Learned estimates of DFT results for known or invented materials (not simulated directly).

Task: estimate the ML-r²SCAN+rVV10 with HSE06 band edges result for HfSe2 monolayer contacted by AuIn2 (111) (remark: this method failed a lab check).
Answer: Φ_Bn 0.21 eV

Task: estimate the ML-r²SCAN+rVV10 with HSE06 band edges result for h-BN monolayer contacted by Sb (0001) (remark: this method failed a lab check).
Answer: Φ_Bn 3.09 eV

Task: estimate the ML-r²SCAN+rVV10 with HSE06 band edges result for HfSe2 monolayer contacted by Cu (100) (remark: this method failed a lab check).
Answer: Φ_Bn 0.20 eV

Q: What does ML-r²SCAN+rVV10 with HSE06 band edges give for BiOBr monolayer contacted by Cd (0001) (remark: this method failed a lab check)?
A: The Φ_Bn is -0.45 eV.

Task: estimate the ML-r²SCAN+rVV10 with HSE06 band edges result for SnO monolayer contacted by Pd (100) (remark: this method failed a lab check).
Answer: Φ_Bn 2.08 eV

Task: estimate the ML-r²SCAN+rVV10 with HSE06 band edges result for HfS2 monolayer contacted by Sb (01-12) (remark: this method failed a lab check).
Answer: Φ_Bn 0.25 eV

Task: estimate the ML-r²SCAN+rVV10 with HSE06 band edges result for monolayer WSSe (Se side down) on NiTe2 (remark: this method failed a lab check).
Answer: Φ_Bn 1.25 eV

Task: estimate the ML-r²SCAN+rVV10 with HSE06 band edges result for Bi2Se3 monolayer contacted by Mo (110) (remark: this method failed a lab check).
Answer: Φ_Bn -0.48 eV